## Ba2La3Zn9CuNi3 (I-4m2, no. 119)
ML-DFT-r2SCAN results
estimated energy gap: 0.00 eV